ML estimates for known or invented materials (not first-principles results).

[ML-HSE06 with spin-orbit coupling] Sn3O4 [Iba2]: estimated E_gap = 2.25 eV
[ML-r²SCAN] Fe6AlMg [Amm2]: ΔH_f = 0.00 eV per atom
[ML-r²SCAN] amorphous tantalum silicon oxide (Si/(Ta+Si) = 0.41) (remark: a learned potential made the glass): formation energy per atom = -2.92 eV per atom
[ML-r²SCAN with HSE06's shift] amorphous Te-S-Ge-Si (34 at.% S, 9 at.% Ge and 9 at.% Si, balance Te) (remark: a learned potential made the glass; this method failed a lab check): estimated band gap energy by the Tauc method = 0.81 eV
[ML-r²SCAN+rVV10] Sc2SnO [Cmcm]: shear modulus of elasticity = 45.2 GPa
[ML-HSE06] KNd(SO4)2 [C2/m], F dopant on a S site (remark: further charges may be stable; 4f levels left out): (0/+1) level relative to the valence band maximum = 2.51 eV
[ML-r²SCAN+rVV10] 1L-GeSe on an Os(10-10) electrode: unrelaxed work of separation W_sep = 3.71 J/m^2
[ML-r²SCAN] amorphous B56N25Mo19 at 2.855 g/cm³ (remark: a learned potential made the glass): static dielectric constant = 14.0
[an ML model of a dielectric-dependent hybrid + SOC] β-(AlxGa1−x)2O3 (x = 0.375)–β-(BixGa1−x)2O3 (x = 0.125) heterointerface, (010) orientation, at the in-plane lattice constant of β-AlGaO3 (remark: this method failed a lab check): hole barrier from the first layer into the second layer = -0.23 eV
[ML-r²SCAN] interface between Ba3Re and Al2O3 (remark: a learned potential made the glass; this method failed a lab check): EWF = 3.23 eV
[ML-r²SCAN] I impurity in Cu at T = 400 K: intergranular segregation free energy = -1.32 eV
[ML-r²SCAN] amorphous Al79Si21 oxide (remark: a learned potential made the glass): formation energy per atom = -3.07 eV per atom
[ML-r²SCAN with HSE06 band edges] InGaAs2(001) with a Pt5Ga3 overlayer (remark: this method failed a lab check): n-type SBH = 0.03 eV
[ML-r²SCAN] interface between MoSb and Al2O3 (remark: a learned potential made the glass): unrelaxed work of separation = 0.25 J/m^2
[ML-r²SCAN+rVV10] RbSm2KSe4 [Cmcm]: bulk elastic modulus = 39.0 GPa
[ML-r²SCAN with HSE06 band edges] AuOF [R-3], S dopant on a F site (remark: further charges may be stable): (0/+1) level relative to the valence band maximum = 1.17 eV
[ML-r²SCAN] TlInP16 [R32]: r2SCAN-calculated ε_inf = 9.0
[ML-r²SCAN+rVV10] BiAu3Ge4(100) [C2/m]: WF = 4.50 eV
[ML-r²SCAN] BaS8 [P2/c] (remark: without LO-TO splitting): highest Γ-point phonon frequency = 528 cm-1
[an ML model of a dielectric-dependent hybrid + SOC] β-(InxGa1−x)2O3 (x = 0.25)–β-Al1.5In0.25Ga0.25O3 heterointerface, (010) orientation, at the in-plane lattice constant of β-Al0.5Ga1.5O3 (remark: this method failed a lab check): hole barrier from the first layer into the second layer = 0.27 eV
[ML-r²SCAN] interface between crystalline Ta3Cr and Al2O3 (remark: a learned potential made the glass; this method failed a lab check): EWF = 4.00 eV
[ML-r²SCAN with HSE06's shift] amorphous Ti58Pd42 oxide (remark: a learned potential made the glass; this method failed a lab check): estimated band gap energy by the Tauc method = 3.50 eV
[ML-HSE06] Cs2Hg2CdTe3S [C2/m]: electronic dielectric constant = 5.75
[ML-HSE06] KGaUCl6 [P-31c]: estimated E_gap = 2.86 eV
[ML-r²SCAN+rVV10 with HSE06 band edges] Pm-3m KMgH3(110) on Pnma YScO3(100): hole barrier from the film into the substrate = 1.15 eV
[ML-r²SCAN+rVV10] bilayer ClBr (remark: this method failed a lab check): W_sep = 0.228 J/m^2
[ML-r²SCAN] Ni6Cu5Ga [Immm]: ω_p = 5.03 eV
[ML-r²SCAN] LaPdGeMn2 [I4mm]: shear modulus of elasticity = 41.2 GPa
[ML-HSE06] LiZn3InS5 [P1]: estimated E_gap = 3.22 eV
[ML-r²SCAN+rVV10] NbW4 [C2/m]: ΔH_f = -0.04 eV per atom
[ML-r²SCAN] V2MoPd9(001) [Pm]: WF = 4.77 eV
[ML-HSE06] amorphous SiYAlON (27.9 at.% Si, 5.7 at.% Y, 4.6 at.% Al, 42.6 at.% O and 19.1 at.% N) (remark: a learned potential made the glass): estimated gap with tail states = 4.61 eV